{"compound": "Cd2 Cu1 Ga1 S4", "space_group": "Cm, no. 8", "system": "point defect H_i", "method": "an ML model of the study of a defect (r2SCAN, against HSE06's band edges)", "remark": "further charges may be stable", "defect's formation energy in mid-gap, under the growth that favours it [eV]": 1.13}